ML estimates for materials that may not exist (not calculations):

According to an ML model of a dielectric-dependent hybrid + SOC, PbTiO3/LaAl0.5Ga0.5O3 on LaScO3(001) (remark: this method failed a lab check) has a VBO (PbTiO$_3$ relative to LaAl$_{0.5}$Ga$_{0.5}$O$_3$) of 1.0 eV. At the ML-DFT-r2SCAN level, Zn$_3$Co$_4$V (space group #139) shows an estimated bandgap of 0.0 eV. At the ML-DFT-r2SCAN level, Ga at infinite dilution in A15 Nb shows a dissolution energy from the elemental solute of -1.0 eV. According to ML-DFT-r2SCAN, the Sn$_4$SeO$_3$(112) surface (space group #126) has an adsorption energy E$_{ads}$ of H at the r2SCAN level of 0.3 eV. According to ML-DFT-r2SCAN, Na₂TiI₆O₁₈ (space group R3̄) has an enthalpy of formation of -0.9 eV atom⁻¹. At the ML-r2SCAN+rVV10 level, the Ta$_2$C(01$\bar{1}$2) (anti-CdI2 structure)/Cu(001) interface (remark: this method failed a lab check) shows an interface separation energy of 3.5 J/m^2. At the ML-DFT-r2SCAN level, Sr in Ir at 400 K shows an intergranular segregation free energy of -2.3 eV. According to ML-DFT-r2SCAN, Ir$_5$CoY (space group #123) has a room-temperature resistivity of 38 μΩ·cm. According to ML-r2SCAN+rVV10, amorphous Ta55B23Te22 oxide (remark: a learned potential made the glass) has a ΔE$_f$ of -2.5 eV atom⁻¹. At the ML-DFT-r2SCAN level, the amorphous SiO$_2$/HfO$_2$ interface modified by an oxide layer of 50 at.% Mg and 50 at.% In on a cation basis (remark: a learned potential made the glass; this method failed a lab check; the HfO2 is largely crystalline) shows a threshold voltage shift of -0.26 V. At the ML-DFT-r2SCAN level, ZrAsTe (space group #71) shows a G-modulus of 58 GPa. At the ML-DFT-r2SCAN level, KIO3 (space group Pmn21) shows an average electron effective mass of 0.7 m_e. According to ML-r2SCAN with HSE06 band edges, the CuGa$_2$/c-BN(001) interface (remark: this method failed a lab check) has an electron injection barrier of 3.1 eV. According to ML-DFT-r2SCAN, Zr at infinite dilution in Cu (space group #141) has a dissolution energy from the elemental solute of 0.6 eV. At the ML-DFT-r2SCAN level, the (100) surface of SrMg3Zn12S16 (space group I-43m) (from the bulk band edges) shows an ionization potential of 5.9 eV. According to ML-DFT-r2SCAN, CaPd9Zn2 (space group Fmmm) has a B$_0$ of 143 GPa. At the ML-r2SCAN+rVV10 with HSE06 band edges level, In on the Sn site (In$_\text{Sn}$) in SnAg$_2$TeS$_2$ (space group #44) (Δμ at the growth limit of lowest defect ΔH$_f$) (remark: further charges may be stable) shows a formation energy for E$_F$ in the middle of the band gap of 0.5 eV. At the ML-DFT-r2SCAN level, Ir$_4$Sn$_6$Ga$_2$Al$_3$Sr$_5$ (space group #11) shows an enthalpy of formation of -0.6 eV atom⁻¹. According to ML-r2SCAN+rVV10, PbMgAs (space group #129) has an enthalpy of formation of -0.4 eV atom⁻¹. According to ML-r2SCAN+rVV10, P-3m1 PtS2(0001) on Fm-3m TaN(100) (remark: this method failed a lab check) has a work of separation per unit area of 1.5 J/m^2. At the ML-DFT-HSE06 level, Al$_2$CaGeP$_4$ (space group #7) shows an estimated bandgap of 1.7 eV. According to ML-DFT-r2SCAN, PrOSe (space group Cmce) (remark: 4f levels left out) has an estimated bandgap of 0.9 eV. At the ML-r2SCAN+U level, TiAg$_2$O$_3$ (space group #173) shows a hole effective mass m$_h$* of 3.0 m_e. According to ML-DFT-r2SCAN, the Ti$_2$Pd/AlGaAs$_2$(001) interface has an interfacial energy of 0.3 J/m^2. At the ML-DFT-r2SCAN level, InSc$_2$N$_3$ (space group #44) shows an estimated bandgap of 1.2 eV. According to ML-DFT-r2SCAN, KZr2(PO4)3 (space group R-3c) (at 300 K) has an isotopically pure lattice thermal conductivity of 1.4 W m⁻¹ K⁻¹. According to ML-HSE06 + SOC, the Al$_{0.5}$In$_{0.5}$Sb/Al$_{0.5625}$Ga$_{0.4375}$As$_{0.375}$Sb$_{0.625}$ heterojunction on a (110) CdSe$_{0.5625}$Te$_{0.4375}$ substrate (remark: this method failed a lab check) has a CBO (Al$_{0.5625}$Ga$_{0.4375}$As$_{0.375}$Sb$_{0.625}$ relative to In$_{0.5}$Al$_{0.5}$Sb) of -0.5 eV. At the ML-DFT-HSE06 level, VMoO5F (space group P21) shows a high-frequency dielectric constant of 4.4. According to ML-DFT-r2SCAN, La2IrBe (space group R3m) has an estimated bandgap of 0.0 eV. At the ML-DFT-HSE06 level, the Zn$_3$Hg$_2$Te$_5$(100) surface (space group #5) (from the bulk band edges) shows an ionization potential of 5.3 eV. At the ML model of an optimally tuned hybrid with spin-orbit coupling level, Ca$_2$Si$_3$Sn$_4$Ru$_2$O$_{17}$ (space group #163) shows an estimated bandgap of 2.7 eV. At the ML-r2SCAN+rVV10 level, H10C11S11N2Cl4 (space group R32) shows an enthalpy of formation of 0.0 eV atom⁻¹.